At the ML-r2SCAN+U level, Ni3SiO5 in Pnnm shows an electronic permittivity of 4.00. According to ML-r2SCAN, the YCu2/Ga2AsP(110) metal-semiconductor junction has an interface energy of -0.80 J/m². According to ML-r2SCAN+rVV10, Sc6InP2S3 in C2/m, no. 12 has a shear modulus of 59 GPa. At the ML-r2SCAN level, Sc0.41Al0.31Ta0.28O1.78 glass (remark: a learned potential made the glass) shows an estimated gap with tail states of 3.93 eV. At the ML-r2SCAN level, RuRh2Ga4 in I4/mmm shows a formation energy of -0.54 eV per atom. At the ML-r2SCAN level, amorphous In25Se75 (remark: a learned potential made the glass) shows a static dielectric constant of 16.6. At the ML-r2SCAN level, a neutral Se vacancy in Na2PdSe2 in Cmc21 (Se-rich) shows a formation energy of 2.38 eV. According to ML-r2SCAN, Mn5Sb8 in I-43m, no. 217 has a shear modulus of 23.8 GPa. At the ML-r2SCAN level, the LaZn4/3C-SiC(100) metal-semiconductor junction shows an interface energy of 1.81 J/m². At the ML-r2SCAN+rVV10 level, P42/mnm TiO2(100) on Pm-3m CsBr(110) (remark: this method failed a lab check) shows a work of separation of 0.35 J/m². According to ML-r2SCAN with HSE06 band edges, the Ta2Co/InP(110) metal-semiconductor junction (remark: this method failed a lab check) has an electron barrier of 0.35 eV. According to ML-r2SCAN, the (31-2) face of ScV5Si5 in C2/m, no. 12 has a surface energy of 2.26 J/m².